Learned estimates of DFT results for real and hypothetical materials

an ML model of a dielectric-dependent hybrid + spin-orbit coupling run on KTaₓSb₁₋ₓO₃ (x = 0.5)/BaₓSr₁₋ₓTiO₃ (x = 0.5) heterojunction, pseudomorphic on SrTiO₃(001) (remark: this method failed a lab check) finished: band offset VBM(KTa₀.₅Sb₀.₅O₃) − VBM(Ba₀.₅Sr₀.₅TiO₃) = -0.95 eV
an ML model of a dielectric-dependent hybrid + spin-orbit coupling run on SrₓCa₁₋ₓTiO₃ (x = 0.5)/BaTiO₃ heterojunction, pseudomorphic on BaTiO₃(001) (remark: this method failed a lab check) finished: band offset VBM(Sr₀.₅Ca₀.₅TiO₃) − VBM(BaTiO₃) = -0.07 eV